This document contains no calculations or measurements, only machine-learned estimates of what each named method would give. Some random noise has been added.

With exchange and correlation described by ML-r2SCAN+rVV10, the relaxed separation energy per unit area for the Pt(111)/Ga-ended Ti2GaC(0001) (211 MAX structure) boundary decorated with P impurities at 1.4e15 cm⁻² (remark: this method has passed no lab check, and failed one on pairs that react) is 1.24 J/m2.
According to ML-HSE06, the neutral complex binding energy for a defect pair in Ge with the Ti_Ge substitutional defect next to a single vanadium interstitial equals 1.51 eV.
Based on ML-HSE06, the pair dissociation energy (energy needed to split the neutral pair into isolated neutral defects) for the W-on-Be substitution immediately neighbouring Sb substituting for O in wurtzite BeO is estimated at 5.4 eV.
Modelling Sn on a host lattice site at the Si(111) face beneath a layer of CoSi2 (remark: an idealized interface) with ML-r2SCAN, one finds that the segregation energy (dopant energy at the best interface site minus that inside the semiconductor) is about 0.0 eV.
What does ML-r2SCAN give for the relaxed work of separation (cost per unit area of detaching the film, with the impurity on the more favourable face) of the TiN(001)/Ru-ended RuSi(111) (caesium chloride structure) junction incorporating H at a coverage of 2/3 ML (remark: not checked against measurements)? 0.90 J/m².
In the ML-HSE06 description of SiGe containing an extra Zr atom between lattice sites and a single Ag atom replacing Si as nearest neighbours (remark: all defects neutral), the binding energy is 2.1 eV.
